The material of interest, Cd0.9SeZn0.1, has an ML-estimated microhardness of 0.8 GPa.
The material of interest, Sr2Zr3Sn2N8, has an ML-estimated band gap of 2.0 eV.
The material of interest, LuHg2, has an ML-estimated heat of formation of -0.50 eV/atom.
The material of interest, SmFO, has an ML-estimated band gap of 6.2 eV.
The material of interest, NaBiP4O12, has an ML-estimated volume per atom of 13.11 Å³.
The material of interest, Gd0.03Yb0.97F3, has an ML-estimated volume per atom of 12.05 Å³.
The material of interest, Gd2Zn3Cu9P7, has an ML-estimated Poisson ratio of 0.31.
The material of interest, Lu2Sn3Co, has an ML-estimated elastic modulus E of 120 GPa.